Output of a DFT surrogate for real and hypothetical materials.

According to ML-r²SCAN+rVV10, amorphous Zn45Te44W11 oxide (remark: a learned potential made the glass) has an energy of formation ΔEf of -1.52 eV atom⁻¹.
At the ML-r²SCAN with hybrid band edges level, a-Si2Ta2S9 in contact with SiGe3 (remark: a learned potential made the glass; this method failed a lab check) shows a CBO (Si2Ta2S9 relative to SiGe3) of 1.38 eV.